Calculated results with some random noise added

Sc2O3 (space group Ia-3), Zn_i migration, bixbyite, doubly positive
functional: approximate r²SCAN
migration barrier (in all three dimensions): 0.95 eV

HfZrO4 (space group Pc), N migration by the interstitial mechanism, ordered ferroelectric, charge +3
functional: approximate HSE
migration barrier (along [1 -1 0]): 1.73 eV

HfSiO4 (space group I41/amd), Pd_i migration, zircon-type, net charge 0
functional: approximate r²SCAN
migration barrier (along [0 0 1]): 0.2 eV

GeO2 (space group P42/mnm), N migration by the vacancy mechanism, rutile, on O's site, paired with a vacancy of O, charge +1
functional: approximate r²SCAN
migration barrier (in all three dimensions): 2.52 eV

Al (space group Fm-3m), N migration by the interstitial mechanism, fcc
functional: approximate r²SCAN
migration barrier (in all three dimensions): 1.61 eV

LaAlO3 (space group R-3c), Cr migration by the interstitial mechanism, rhombohedral, charge +2, unpaired electrons: 4
functional: approximate HSE
migration barrier (in all three dimensions): 2.17 eV

Ag (space group Fm-3m), W migration by the vacancy mechanism, fcc, on Ag's site, paired with a vacancy of Ag
functional: approximate r²SCAN
remark: The lowest form has the vacancy as far from the guest as the definition allows, so they may repel, and be kept together only by the definition
migration barrier (in all three dimensions): 1.18 eV

GaN (space group P63mc), Zr_i migration, wurtzite, net charge +4
functional: approximate r²SCAN
remark: In r2SCAN a form with the displaced host atom further from the guest, or the host further rearranged, lies up to 0.2 eV below the lowest compact form
migration barrier (within the (0 0 1) plane): 1.51 eV